F-43m SiC(110)/I4/m Ga2Te5(121) junction, lattice match 2 | ML-r2SCAN+rVV10 (remark: this method failed a lab check) | work of separation per unit area 1.40 J m-2
rhombohedral Na3LiGd4Te8 [R-3m, #166], 300 K | ML-r2SCAN+rVV10 | lattice thermal conductivity without isotope scattering 1.50 W m-1 K-1
ScB12 on Ge(001) | ML-DFT (r2SCAN) | interface energy per unit area 1.52 J m-2
tetragonal CaSc2Ti3Pt4Sn3Bi2Te [P-4m2, #115] | ML-DFT (r2SCAN) | modulus of elasticity in shear 49 GPa
monoclinic Mg2V2O7 [P21/c, #14] | ML-r2SCAN+rVV10 | E_form -2.80 eV/atom
Im-3m Fe(100) on F-43m SiGe(110) | ML-r2SCAN+rVV10 (remark: this method failed a lab check) | work of separation per unit area 3.03 J m-2
triclinic Ti2W3C [P-1, #2] | ML-DFT (r2SCAN) | predicted Eg 0.00 eV
trigonal GeV4S9 [P3m1, #156] | ML-DFT (r2SCAN) | modulus of elasticity in shear 24.5 GPa
rhombohedral Lu3ScO6 [R-3, #148], substitutional manganese impurity at the scandium site (Mn_Sc) | ML-hybrid DFT (HSE06) (remark: further charges may be stable) | (0/-) defect level above the top of the valence band 3.22 eV
monoclinic K2Fe(GeO3)(PO4) [P21/m, #11] | ML-hybrid DFT (HSE06) | predicted Eg 3.94 eV
rhombohedral LiZn13Si3Ir4 [R-3m, #166] | ML-DFT (r2SCAN) | predicted Eg 0.00 eV
amorphous As4Te75Se21 | ML-r2SCAN+rVV10 (remark: a learned potential made the glass) | ρ 5.48 g cm⁻³
LaScO3–PbHf0.75Ti0.25O3 heterointerface on KNbO3(001) | an ML model of a dielectric-dependent hybrid+SOC (remark: this method failed a lab check) | valence band offset ΔEv (positive if lower in PbHf0.75Ti0.25O3) -0.89 eV
triclinic Ba4Cu3B8Pd9 [P-1, #2] | ML-DFT (r2SCAN) | average linear thermal expansion coefficient at room temperature 11.9 ppm/K
two-layer CoNbSe4 slab | ML-r2SCAN+rVV10 (remark: this method failed a lab check) | separation energy per unit area 0.357 J m-2
cubic Cu3Sn5Ir5Ru5Au2 [F-43m, #216] | ML-DFT (r2SCAN) | bare plasma frequency ωpl 3.35 eV
BaPd4P2 [P42/mnm] | ML-DFT (r2SCAN) | E_form -0.68 eV/atom
(10-11) rhombohedral LiGa(SiO3)2 surface [R-3, #148] | ML-r2SCAN+rVV10 | surface energy γ 1.34 J m-2
monoclinic SrYBS4 [P21/m, #11], S–Y antisite pair, charge: 0 | ML-DFT (r2SCAN) | formation energy of a close antisite pair 5.20 eV
hexagonal Rh5Pt3 [P63/mcm, #193] | ML-DFT (r2SCAN) | average linear thermal expansion coefficient at room temperature 9.2 ppm/K
monoclinic Ba2CaTa2As4 [P21/c, #14] | ML-DFT (r2SCAN) | E_form -0.99 eV/atom
hexagonal ZnLu3N2 [P63/mmc, #194] | ML-DFT (r2SCAN) | bulk resistivity at room temperature 46.1 μΩ-cm
Mg3AgZn [Pmmn], (010) surface | ML-DFT (r2SCAN) | workfunction 3.85 eV
orthorhombic ScNbO4 [Pnc2, #30], substitutional zirconium impurity at the scandium site (Zr_Sc) | ML-hybrid DFT (HSE06) (remark: further charges may be stable) | (+/0) defect level above the top of the valence band 4.24 eV
(111) cubic Mg6Ni7Al16 surface [Fm-3m, #225] | ML-RPBE | Ead of H using RPBE -0.63 eV
trigonal NaLi3Sr2S4 [P3m1, #156], temperature: 300 | ML-DFT (r2SCAN) | lattice contribution to the thermal conductivity at room temperature (directional average, single isotope per element, r2SCAN + BTE) 3.5 W m-1 K-1
orthorhombic AgNiF3 [Pnma, #62] | ML-r2SCAN+U (remark: without LO-TO splitting) | highest optical phonon frequency at Γ 491 1/cm
(111) monoclinic BaGeRuO5 surface [C2/c, #15], from the bulk band edges | ML-hybrid DFT (HSE06) | ionization potential 5.45 eV
P6222 TaGe2(10-10)/Fm-3m NaF(100) junction | ML-r2SCAN+rVV10 (remark: this method failed a lab check) | work of separation per unit area 0.68 J m-2
Sr3BiO [Pm-3m] | ML-hybrid DFT (HSE06) | predicted Eg 0.00 eV
Rh(001) on a C-ended W2C(110) substrate | ML-r2SCAN+rVV10 (remark: this method failed a lab check) | interface separation energy 4.30 J m-2
monoclinic Bi2MnSe4 [C2/m, #12], substitutional lead impurity at the bismuth site (Pb_Bi), in the growth limit that most favours this defect | ML-r2SCAN with HSE06 band edges (remark: further charges may be stable) | formation energy for EF in the middle of the band gap 0.03 eV